Compound	Space group	Functional	Remark	Result
BaS(100) [Fm-3m] on an AlF3(10-14) [R-3c] substrate, fit 3	-	ML-r2SCAN+rVV10 with HSE06 band edges	-	valence offset (film less substrate) 6.2 eV
melt-quenched amorphous Te38Ge36Sc16As10	-	ML-HSE06	a learned potential made the glass	estimated gap without tail states 1.6 eV
Ti3AlC2/AlGaAs2(110) contact	-	ML-r2SCAN with HSE06 band edges	this method failed a lab check	electron barrier 0.6 eV
Zn4Li2O3	I-4m2, No. 119	ML-HSEsol	-	energy of formation -1.3 eV per atom
Na0.5Ag0.5TaO3/KTaO3 on SrTiO3(001)	-	an ML model of a dielectric-dependent hybrid + SOC	this method failed a lab check	electron barrier from the first layer into the second -0.3 eV
Ba4Li4Bi8PI5	Cmmm	ML-r2SCAN+rVV10, from the Fermi surface	-	mean plasma frequency 3.3 eV
junction between InAs and Al0.125In0.875P, (001) orientation, at the in-plane lattice constant of GaAs	-	ML-HSE06 + SOC	this method failed a lab check	hole barrier from the first layer into the second 0.7 eV
RhSrSi	P2_13, No. 198	ML-r2SCAN	-	plasma frequency 3.3 eV